Estimated by a model fitted to DFT

crystal & functional & remark & work of separation (WoS) [J/m^2] \\
\hline
TiAlN2(001) (P4/mmm) [rock salt (100)] grown on TbNiSb(100) (F-43m) & surrogate r²SCAN+rVV10 & this method failed a lab check: work of separation & 2.1 \\
P2/c MgWO4(010) on Ibam Na3AgO2(011) & surrogate r²SCAN+rVV10 & - & 0.7 \\